ML-r2SCAN+rVV10 predicts that the monoclinic cadmium aluminum sulfide Cd₅Al₄S₁₁(100) surface (C2) has a filled surface states above valence top of 0.6 eV.
ML-r2SCAN predicts that the orthorhombic bismuth manganese sulfide Bi₂MnS₅(310) surface (Cmc2₁) has a filled surface states above valence top of 0.19 eV.
ML-r2SCAN predicts that the (010) surface of Sr2LaTaO6 (P21/c) has a filled surface states above valence top of 0.34 eV.
ML-r2SCAN gives the tetragonal PdGeRuO₆(110) surface (P4₂nm) a filled surface states above valence top of 0.23 eV.
ML-r2SCAN+rVV10 predicts that the (010) surface of Na2Nb4O11 (C2/m) has a filled surface states above valence top of 0.19 eV.
ML-r2SCAN gives the orthorhombic yttrium bismuth oxide YBiO₃(100) surface (Pnma) a filled surface states above valence top of 0.19 eV.
ML-r2SCAN predicts that the (011) face of orthorhombic KAsO₃ (potassium metaarsenate) (P2₁2₁2₁) has a filled surface states above valence top of 0.48 eV.
ML-r2SCAN gives the tetragonal BaCdPF(101) surface (P4/nmm) a filled surface states above valence top of 0.14 eV.